Estimates for ideal, clean interfaces

BaMg2P2(10-11) on a Ba3In2O6(001) substrate | ML-predicted r2SCAN+rVV10 | ideal work of separation 1.2 J/m²
P4/nmm BiOBr(001) on Cmc21 Ca3Ti2O7(100) | ML-predicted r2SCAN+rVV10 | ideal work of separation 0.4 J/m²